# Properties predicted by machine learning for real and hypothetical materials (not simulated directly)

With ML-r²SCAN+rVV10, we obtain for the Ti2CCl2–single-layer WSSe (S side down) interface a work of separation without relaxation of 0.29 J/m².